{"compound": "Ru(10-11)/monolayer WSSe (Se side down)", "method": "ML-r²SCAN+rVV10 with HSE06 band edges", "remark": "this method failed a lab check", "electron barrier [eV]": 1.02}
{"compound": "Pt3Sn(111)/monolayer MoSe2", "method": "ML-r²SCAN+rVV10 with HSE06 band edges", "remark": "this method failed a lab check", "electron barrier [eV]": 0.82}
{"compound": "TiN(100)/monolayer WS2", "method": "ML-r²SCAN+rVV10 with HSE06 band edges", "remark": "this method failed a lab check", "electron barrier [eV]": 0.12}
{"compound": "Hf(10-10)/monolayer h-BN", "method": "ML-r²SCAN+rVV10 with HSE06 band edges", "remark": "this method failed a lab check", "electron barrier [eV]": 1.85}
{"compound": "Mg(10-10)/monolayer HfSe2", "method": "ML-r²SCAN+rVV10 with HSE06 band edges", "remark": "this method failed a lab check", "electron barrier [eV]": 0.16}
{"compound": "Ag(100)/monolayer BiOI", "method": "ML-r²SCAN+rVV10 with HSE06 band edges", "remark": "this method failed a lab check", "electron barrier [eV]": -0.57}
{"compound": "monolayer TiS3 on W(110)", "method": "ML-r²SCAN+rVV10 with HSE06 band edges", "remark": "this method failed a lab check", "electron barrier [eV]": -0.06}
{"compound": "monolayer MoSi2N4 on TiC(100)", "method": "ML-r²SCAN+rVV10 with HSE06 band edges", "remark": "this method failed a lab check", "electron barrier [eV]": 0.77}
{"compound": "Cu(111)/monolayer WSSe (S side down)", "method": "ML-r²SCAN+rVV10 with HSE06 band edges", "remark": "this method failed a lab check", "electron barrier [eV]": 0.43}
{"compound": "ZrSiS/monolayer GaS", "method": "ML-r²SCAN+rVV10 with HSE06 band edges", "remark": "this method failed a lab check", "electron barrier [eV]": 1.28}
{"compound": "Y(0001)/monolayer WSSe (S side down)", "method": "ML-r²SCAN+rVV10 with HSE06 band edges", "remark": "this method failed a lab check", "electron barrier [eV]": 0.61}
{"compound": "monolayer GeS on Ti(0001)", "method": "ML-r²SCAN+rVV10 with HSE06 band edges", "remark": "this method failed a lab check", "electron barrier [eV]": 1.35}
{"compound": "monolayer MoSSe (Se side down) on TaC(100)", "method": "ML-r²SCAN+rVV10 with HSE06 band edges", "remark": "this method failed a lab check", "electron barrier [eV]": 0.38}
{"compound": "Zr(0001)/monolayer ZrSe2", "method": "ML-r²SCAN+rVV10 with HSE06 band edges", "remark": "this method failed a lab check", "electron barrier [eV]": 0.32}
{"compound": "monolayer BiOCl on Cu(100)", "method": "ML-r²SCAN+rVV10 with HSE06 band edges", "remark": "this method failed a lab check", "electron barrier [eV]": -0.37}
{"compound": "Cu(111)/monolayer α-In2Se3 (tetrahedral In down)", "method": "ML-r²SCAN+rVV10 with HSE06 band edges", "remark": "this method failed a lab check", "electron barrier [eV]": 0.28}